Estimated by a model fitted to DFT

ML-predicted hybrid DFT (HSE06) gives the Si_O–Cr_i pair in alpha-quartz silica (P3221) (remark: shallow levels aren't counted) a (+1/+2) level's depth below the conduction band minimum of 5.59 eV.